Estimates from a network trained on simulations for known or invented materials (not calculations):

Crystal; Space group; Case; Theory; Surface formation energy [J m⁻²]
AcCoNi₄; P-6m2; (21-31) facet; ML-r2SCAN; 1.70
MgIn₃; Cmce; (111) facet; ML-r2SCAN; 0.47
Fe₄Co₃Os; Im-3m; (211) facet; ML-r2SCAN; 2.86
Ba2PdPt2; C2/c; (010) surface; ML-r2SCAN; 0.73
Sc2AuZn16; R3m; (0001) surface; ML-r2SCAN; 1.15
Tl₄O; I4₁/amd; (101) facet; ML-r2SCAN+rVV10; 0.37
K₁₆Ca₈Si₇O₂₈(O₂)₂; I-42m; (100) facet; ML-r2SCAN; 0.72
Eu₉Tl₆NiBiSb; Cmmm; (100) facet; ML-r2SCAN; 0.65